Update: Li₂Cr₂O₇ (lithium dichromate) ML-estimated formation enthalpy is -1.92 eV/atom.